Properties predicted by machine learning for materials that may not exist

- Sc3PtGe3 in #12: ML-DFT-r2SCAN predicted band-gap energy 0.00 eV
- Ca2VN3 in #9, neutral v_N, N-rich growth conditions: ML-DFT-r2SCAN energy of formation 3.09 eV
- 9R copper, (0001) slab: ML-DFT-r2SCAN work function 4.84 eV
- W18TcS35 in #156: ML-r2SCAN+rVV10 static dielectric constant 11.2
- Bi2OS2 in P4/nmm, Bi migration by the vacancy mechanism, charge: 3, path: the easiest: ML-r2SCAN+rVV10 on a learned potential's paths migration barrier 0.80 eV
- CaHgTe2 in #31: ML-r2SCAN+rVV10 effective mass of holes 0.66 m0
- WSi2 (001)/Ba3Nb2O8 (0001): ML-r2SCAN+rVV10 (remark: this method failed a lab check) separation work 0.62 J m⁻²
- SrGe2P2 in #105, Se_P, Δμ at the growth limit of lowest defect ΔHf: ML-r2SCAN with HSE06 band edges (remark: further charges may be stable) defect formation energy with EF halfway between the VBM and CBM 1.58 eV
- amorphous Ti0.46Zr0.43Ta0.11O2.06: ML-r2SCAN+rVV10 (remark: a learned potential made the glass) volumetric mass density 5.20 g/cm^3
- Ba9Fe3N10 in #176, (11-20) slab: ML-r2SCAN+rVV10 surface energy 0.68 J m⁻²
- AgTa13O33 in C2: ML-DFT-r2SCAN electron effective mass 1.32 m0
- YCuAsO in #129: ML-DFT-r2SCAN E_f -1.90 eV atom⁻¹